# Learned estimates of DFT results (not simulated directly)

According to ML-r²SCAN+rVV10, RbICl2 (space group #166) has an electron mass (along c) of 0.39 m_e.

At the ML-DFT (r2SCAN) level, Zn(BH4)2 (space group #102) shows an electron mass (along c) of 0.72 m_e.

At the ML-r²SCAN+rVV10 level, LaAgTe2 (space group #113) shows an electron mass (along c) of 0.52 m_e.

According to ML-DFT (r2SCAN), SrAlSnCl (space group P3m1) has an electron mass (along c) of 1.27 m_e.

According to ML-DFT (r2SCAN), Ag24SeS7F8 (space group #146) has an electron mass (along c) of 0.29 m_e.

At the ML-DFT (r2SCAN) level, CdC3O3 (space group #70) shows an electron mass (along c) of 1.97 m_e.

At the ML-DFT (r2SCAN) level, Ag5In2F12 (space group C2/m) shows an electron mass (along c) of 10.4 m_e.

According to ML-DFT (r2SCAN), ZrTiIr2Sb2 (space group #8) has an electron mass (along c) of 0.78 m_e.

At the ML-DFT (r2SCAN) level, Ba2CaBN3 (space group #11) shows an electron mass (along c) of 0.67 m_e.

At the ML-DFT (r2SCAN) level, Eu2ScSbO7 (space group #74) shows an electron mass (along c) of 7.5 m_e.

At the ML-r²SCAN+rVV10 level, Tl2SIBrCl2 (space group R-3) shows an electron mass (along c) of 0.62 m_e.

At the ML-DFT (r2SCAN) level, BaCd(SO4)2 (space group #148) shows an electron mass (along c) of 0.60 m_e.

According to ML-DFT (r2SCAN), NaHCl2 (space group #166) has an electron mass (along c) of 0.45 m_e.

At the ML-DFT (r2SCAN) level, Ba3As6O6N8 (space group #147) shows an electron mass (along c) of 0.71 m_e.

According to ML-r²SCAN+rVV10, K2TlCl3 (space group #71) has an electron mass (along c) of 2.37 m_e.

According to ML-DFT (r2SCAN), Lu2ThZrS2O5 (space group #19) has an electron mass (along c) of 3.9 m_e.

According to ML-DFT (r2SCAN), IrAsS (space group Pca21) has an electron mass (along c) of 0.46 m_e.

At the ML-DFT (r2SCAN) level, Ra2BCu2TaO8 (space group #123) shows an electron mass (along c) of 11.3 m_e.

According to ML-DFT (r2SCAN), Rb2Na2CeO4 (space group C2/m) has an electron mass (along c) of 20.8 m_e.

At the ML-r²SCAN+rVV10 level, RbAsSeS (space group Cc) shows an electron mass (along c) of 0.68 m_e.

At the ML-DFT (r2SCAN) level, Mg8IrPt7O24 (space group #71) shows an electron mass (along c) of 9.3 m_e.

According to ML-DFT (r2SCAN), ordered Mg0.75Zn0.25O (space group #47) has an electron mass (along c) of 0.36 m_e.

At the ML-r²SCAN+U+rVV10 level, MgTc2O8 (space group #164) shows an electron mass (along c) of 6.4 m_e.

According to ML-DFT (r2SCAN), Rb2AgNi2F7 (space group #139) has an electron mass (along c) of 1.01 m_e.

At the ML-DFT (r2SCAN) level, Tm2O2(CN2) (space group P-3m1) shows an electron mass (along c) of 1.00 m_e.

At the ML-r²SCAN+rVV10 level, K2Sn2Se5 (space group #15) shows an electron mass (along c) of 0.33 m_e.

According to ML-DFT (r2SCAN), NaLaO2 (space group R-3m) has an electron mass (along c) of 1.23 m_e.

According to ML-r²SCAN+U+rVV10, CsInVCl6 (space group #163) has an electron mass (along c) of 1.87 m_e.

According to ML-DFT (r2SCAN), Y6O5F8 (space group #14) has an electron mass (along c) of 1.17 m_e.

At the ML-DFT (r2SCAN) level, TaCuAgTe4Au (space group P-42m) shows an electron mass (along c) of 0.93 m_e.

At the ML-r²SCAN+rVV10 level, Fr2S3 (space group #36) shows an electron mass (along c) of 0.61 m_e.

According to ML-DFT (r2SCAN), NaSc(CN2)2 (space group #6) has an electron mass (along c) of 3.8 m_e.